Surrogate-model predictions (not simulated directly)

1. a-Al₂O₃–Pt₃Ag interface: ML-r2SCAN (remark: a learned potential made the glass) unrelaxed interfacial separation energy per unit area 1.04 J/m²
2. a-HfO₂–ZnZr interface: ML-r2SCAN (remark: a learned potential made the glass) unrelaxed interfacial separation energy per unit area 2.71 J/m²
3. crystalline WAlN2 on amorphous HfSiO4: ML-r2SCAN (remark: a learned potential made the glass) unrelaxed interfacial separation energy per unit area 1.87 J/m²
4. a-HfO₂–Mo₃Tl interface, with 2 O/nm² at the interface: ML-r2SCAN (remark: a learned potential made the glass) unrelaxed interfacial separation energy per unit area 1.92 J/m²
5. a-Al₂O₃–crystalline YZrN₂ interface: ML-r2SCAN (remark: a learned potential made the glass) unrelaxed interfacial separation energy per unit area 1.92 J/m²
6. a-Al₂O₃–largely disordered Y₃Rh interface: ML-r2SCAN (remark: a learned potential made the glass) unrelaxed interfacial separation energy per unit area 4.11 J/m²
7. Pb3Sb on amorphous Al2O3: ML-r2SCAN (remark: a learned potential made the glass) unrelaxed interfacial separation energy per unit area 0.25 J/m²
8. a-ZrO₂–Ca₃Ta interface: ML-r2SCAN (remark: a learned potential made the glass) unrelaxed interfacial separation energy per unit area 3.48 J/m²
9. a-Al₂O₃–Ta₃Al interface: ML-r2SCAN (remark: a learned potential made the glass) unrelaxed interfacial separation energy per unit area 2.21 J/m²
10. a-HfSiO₄–Hf₃Mn interface: ML-r2SCAN (remark: a learned potential made the glass) unrelaxed interfacial separation energy per unit area 2.88 J/m²
11. a-ZrO₂–Cd₃Au interface: ML-r2SCAN (remark: a learned potential made the glass) unrelaxed interfacial separation energy per unit area 0.59 J/m²
12. a-SiO₂–Zr₃Au interface: ML-r2SCAN (remark: a learned potential made the glass) unrelaxed interfacial separation energy per unit area 2.26 J/m²
13. largely disordered CaMg on amorphous SiO2: ML-r2SCAN (remark: a learned potential made the glass) unrelaxed interfacial separation energy per unit area 2.88 J/m²
14. a-SiO₂–TlW interface: ML-r2SCAN (remark: a learned potential made the glass) unrelaxed interfacial separation energy per unit area 0.16 J/m²
15. La3Ti on amorphous HfSiO4: ML-r2SCAN (remark: a learned potential made the glass) unrelaxed interfacial separation energy per unit area 2.87 J/m²
16. Zr3Rh on amorphous Al2O3 with 2 O/nm² between them: ML-r2SCAN (remark: a learned potential made the glass) unrelaxed interfacial separation energy per unit area 3.28 J/m²
17. a-SiO₂–Al₃Ca interface: ML-r2SCAN (remark: a learned potential made the glass) unrelaxed interfacial separation energy per unit area 1.60 J/m²
18. a-HfO₂–largely disordered NiPb interface: ML-r2SCAN (remark: a learned potential made the glass) unrelaxed interfacial separation energy per unit area 0.33 J/m²
19. a-ZrO₂–InIr interface, with 2 O/nm² at the interface: ML-r2SCAN (remark: a learned potential made the glass) unrelaxed interfacial separation energy per unit area 2.02 J/m²
20. PtSb on amorphous Al2O3: ML-r2SCAN (remark: a learned potential made the glass) unrelaxed interfacial separation energy per unit area 0.17 J/m²
21. InSn on amorphous HfO2: ML-r2SCAN (remark: a learned potential made the glass) unrelaxed interfacial separation energy per unit area 0.45 J/m²
22. a-SiO₂–largely disordered Ru₃Rh interface: ML-r2SCAN (remark: a learned potential made the glass) unrelaxed interfacial separation energy per unit area 0.80 J/m²
23. a-HfSiO₄–Lu₃Ti interface: ML-r2SCAN (remark: a learned potential made the glass) unrelaxed interfacial separation energy per unit area 3.49 J/m²
24. Ir3Y on amorphous HfO2 with 7 O/nm² between them: ML-r2SCAN (remark: a learned potential made the glass) unrelaxed interfacial separation energy per unit area 3.51 J/m²